Estimated by a model fitted to DFT

Task: estimate the ML-predicted HSE06 result for Ti on Ga's site next to interstitial Fe in zinc-blende GaAs (space group F-43m) (remark: shallow levels aren't counted).
Answer: transition level above valence band (+1/0) 0.87 eV

Task: estimate the estimated HSE06 result for the La–Co complex (La(Si)–Coᵢ) in hafnon (HfSiO₄) (remark: shallow levels aren't counted).
Answer: transition level above valence band (+2/+1) 1.51 eV

Q: What does ML-estimated HSE06 give for Be on Hf's site next to interstitial Cu in HfO2 (space group Pca21) (remark: shallow levels aren't counted)?
A: The transition level above valence band (0/-1) is 3.04 eV.

Q: What does estimated HSE06 give for Si on Y's site next to interstitial Na in cubic Y2O3 (space group Ia-3) (remark: shallow levels aren't counted)?
A: The transition level above valence band (+3/+2) is 0.43 eV.

Task: estimate the ML-HSE06 result for Ag on B's site next to a vacancy of B in h-BN (space group P63/mmc) (remark: shallow levels aren't counted).
Answer: transition level above valence band (-1/-2) 3.28 eV

Q: What does surrogate HSE06 give for the Mg–Ta complex (MgMo–TaMo) in 2H-MoS₂ (remark: shallow levels aren't counted)?
A: The transition level above valence band (-1/-2) is 0.77 eV.

Task: estimate the ML-predicted HSE06 result for the C–Fe complex (CS–FeZn) in zincblende ZnS (remark: shallow levels aren't counted).
Answer: transition level above valence band (-1/-2) 2.1 eV

Q: What does ML-estimated HSE06 give for the F–Ga complex (F(N)–Gaᵢ) in alpha-GaN (remark: shallow levels aren't counted)?
A: The transition level above valence band (+5/+3) is 0.61 eV.

Task: estimate the estimated HSE06 result for S on Se's site next to Si on W's site in 2H-WSe2 (space group P63/mmc) (remark: shallow levels aren't counted).
Answer: transition level above valence band (0/-1) 0.42 eV

Q: What does ML-HSE06 give for the Y–Cu complex (Y(Si)–Cuᵢ) in quartz (SiO₂) (space group P3₂21) (remark: shallow levels aren't counted)?
A: The transition level above valence band (+1/0) is 2.63 eV.

Task: estimate the ML-HSE06 result for the Hf–Lu complex (HfSi–LuSi) in beta-Si₃N₄ (space group P6₃/m) (remark: shallow levels aren't counted).
Answer: transition level above valence band (+1/0) 0.29 eV

Task: estimate the surrogate HSE06 result for the Cd–vacancy complex (CdAl–VAl) in α-Al₂O₃ (remark: shallow levels aren't counted).
Answer: transition level above valence band (-2/-3) 2.09 eV

Q: What does ML-estimated HSE06 give for the Mg–Co complex (Mg(W)–Coᵢ) in 2H-WS₂ (remark: shallow levels aren't counted)?
A: The transition level above valence band (0/-1) is 0.19 eV.

Q: What does surrogate HSE06 give for S on O's site next to interstitial F in anatase TiO2 (space group I41/amd) (remark: shallow levels aren't counted)?
A: The transition level above valence band (+5/+3) is 1.86 eV.

Q: What does ML-HSE06 give for the In–vacancy complex (InLa–VO) in hexagonal La₂O₃ (space group P3̄m1) (remark: shallow levels aren't counted)?
A: The transition level above valence band (0/-2) is 4.71 eV.

Task: estimate the ML-estimated HSE06 result for the Ga–vacancy complex (GaC–VSi) in 4H-SiC (space group P6₃mc) (remark: shallow levels aren't counted).
Answer: transition level above valence band (+2/+1) 0.06 eV

Task: estimate the ML-predicted HSE06 result for the Sr–Zn complex (SrIn–ZnGa) in indium gallium zinc oxide InGaZnO₄ (space group P2/m) (ordered alloy phase) (remark: shallow levels aren't counted).
Answer: transition level above valence band (-1/-2) 1.1 eV

Q: What does ML-estimated HSE06 give for the Mg–F complex (Mg(C)–Fᵢ) in C (space group Fd3̄m) (remark: shallow levels aren't counted)?
A: The transition level above valence band (-2/-3) is 4.91 eV.

Task: estimate the ML-estimated HSE06 result for the Mo–Ga complex (Mo(Ga)–Gaᵢ) in beta-Ga₂O₃ (remark: shallow levels aren't counted).
Answer: transition level above valence band (+4/+3) 1.75 eV

Task: estimate the ML-HSE06 result for the vacancy–Mn complex (v(O)–Mnᵢ) in baddeleyite (ZrO₂) (remark: shallow levels aren't counted).
Answer: transition level above valence band (0/-1) 4.57 eV

Q: What does ML-HSE06 give for Ge on Al's site next to interstitial Cr in wurtzite AlN (space group P63mc) (remark: shallow levels aren't counted)?
A: The transition level above valence band (+1/0) is 4.24 eV.

Task: estimate the ML-predicted HSE06 result for the Ta–C complex (Ta(Al)–Cᵢ) in B3 AlAs (remark: shallow levels aren't counted).
Answer: transition level above valence band (+2/+1) 0.47 eV

Task: estimate the ML-predicted HSE06 result for Ti on Zr's site next to interstitial Co in HfZrO4 (space group Pc) (an ordered alloy) (remark: shallow levels aren't counted).
Answer: transition level above valence band (+2/+1) 2.74 eV

Q: What does ML-predicted HSE06 give for the Re–Cu complex (Re(Si)–Cuᵢ) in diamond cubic Si (remark: shallow levels aren't counted)?
A: The transition level above valence band (+1/0) is 0.74 eV.